# Machine-learning estimates for possibly hypothetical materials (not first-principles results)

stack of two SePS monolayers
functional: ML-r²SCAN+rVV10
remark: this method failed a lab check
work of separation: 0.24 J/m²

stack of two ThSe3 monolayers
functional: ML-r²SCAN+rVV10
remark: this method failed a lab check
work of separation: 0.28 J/m²

stack of two CdPdTe4 monolayers
functional: ML-r²SCAN+rVV10
remark: this method failed a lab check
work of separation: 0.51 J/m²

SnNBr homobilayer (parent space group 59)
functional: ML-r²SCAN+rVV10
remark: this method failed a lab check
work of separation: 0.23 J/m²

bilayer ZnPSe3
functional: ML-r²SCAN+rVV10
remark: this method failed a lab check
work of separation: 0.26 J/m²

stack of two TaPd2Te3 monolayers
functional: ML-r²SCAN+rVV10
remark: this method failed a lab check
work of separation: 0.37 J/m²

stack of two Pt2TlSe3 monolayers
functional: ML-r²SCAN+rVV10
remark: this method failed a lab check
work of separation: 0.48 J/m²

stack of two BaCNSeI(H2O) monolayers
functional: ML-r²SCAN+rVV10
remark: this method failed a lab check
work of separation: 0.42 J/m²